# Values estimated by a neural network

Cu<sub>4</sub>OF<sub>5</sub> [P2/c]; ML-r²SCAN+U; estimated direct gap E<sub>g</sub>^dir 0.89 eV
Ag2GaAlSe2Te2 [C2]; ML-HSE; estimated direct gap E<sub>g</sub>^dir 1.62 eV